ML estimates for real and hypothetical materials

Formula  Symmetry  System  Functional  Vacuum work function [eV]
Nb5Si3  P63/mcm  (10-12) surface  ML-r2SCAN  4.2
Au7Zn  I4/mmm  (001) surface  ML-r2SCAN  4.9
orthorhombic Al$_{10}$Re$_2$Th(011) slab  Cmcm  -  ML-r2SCAN  4.2
orthorhombic Ti$_2$WO$_2$(010) slab  Cmmm  -  ML-r2SCAN  3.6